Estimated by a model fitted to DFT

compound & theory & remark & work of separation [J/m²] \\
\hline
Pm-3m LaPb$_{3}$(110) deposited on R-3m NaHoS$_{2}$(0001) & ML-r2SCAN+rVV10 & this method failed a lab check: work of separation & 0.96 \\
Cmcm KCuO$_{2}$(010) deposited on R3m MoS$_{2}$(0001) & ML-r2SCAN+rVV10 & - & 0.22 \\
Zn(0001) on LaGaO3(100) (orthorhombic perovskite structure) & ML-r2SCAN+rVV10 & this method failed a lab check: a work of adhesion's change between two substrates & 0.82 \\
Im-3m Mo(100) on P21/c XeF3(11-1) & ML-r2SCAN+rVV10 & this method failed a lab check: work of separation & 6.25 \\
Ti(0001)/orthorhombic perovskite-type LaGaO$_{3}$(120) & ML-r2SCAN+rVV10 & this method failed a lab check: a work of adhesion's change between two substrates & 3.28 \\
P6/mmm NbB$_{2}$(0001) deposited on Pa-3 MgSe$_{2}$(100) & ML-r2SCAN+rVV10 & this method failed a lab check: work of separation & 3.13 \\
R-3m CaCN$_{2}$(11-20) deposited on Fd-3m C(111) & ML-r2SCAN+rVV10 & - & 1.16 \\
Fm-3m DyH$_{2}$(111) deposited on R-3m KErS$_{2}$(10-14) & ML-r2SCAN+rVV10 & this method failed a lab check: work of separation & 0.95 \\